Surrogate-model predictions

[estimated HSE06] monoclinic ZrO2, extra, interstitial F atom paired with interstitial N: fixed-charge binding energy (q = -3) = -0.08 eV